ML-DFT-r2SCAN predicts that Cr (I4/mmm) has a maximum plasma frequency of 2.88 eV.

ML-DFT-r2SCAN predicts that CZn2PGe (P4/nmm) has a maximum plasma frequency of 5.79 eV.

ML-DFT-r2SCAN gives AgRuPt2 (Pmmm) a maximum plasma frequency of 6.91 eV.

ML-DFT-r2SCAN gives SrFeIrP2 (I-4m2) a maximum plasma frequency of 2.68 eV.

ML-DFT-r2SCAN gives Fe2Ni5Ge (Pbam) a maximum plasma frequency of 4.13 eV.

ML-DFT-r2SCAN gives Ba6Au5 (Immm) a maximum plasma frequency of 3.43 eV.

ML-DFT-r2SCAN gives BaCa2PdO5 (Immm) a maximum plasma frequency of 0.64 eV.

ML-DFT-r2SCAN gives Mg2Ti12Al6Ir11 (I4/mmm) a maximum plasma frequency of 2.43 eV.

ML-DFT-r2SCAN gives TiMg5Ag6 (Immm) a maximum plasma frequency of 4.50 eV.

ML-DFT-r2SCAN predicts that O3GaIn4 (P4/mmm) has a maximum plasma frequency of 5.46 eV.

ML-DFT-r2SCAN gives Y4CoCu3 (Cm) a maximum plasma frequency of 2.97 eV.

ML-DFT-r2SCAN predicts that NbInSnMo3C2 (Cm) has a maximum plasma frequency of 4.59 eV.

ML-DFT-r2SCAN predicts that Ta3C (Pmmn) has a maximum plasma frequency of 5.07 eV.

ML-DFT-r2SCAN gives ScPdZn2 (I4/mmm) a maximum plasma frequency of 5.25 eV.

ML-r2SCAN+rVV10 predicts that Sr8InSe2 (C2/m) has a maximum plasma frequency of 1.75 eV.

ML-DFT-r2SCAN predicts that LuSc2HfN4 (P4/mmm) has a maximum plasma frequency of 4.95 eV.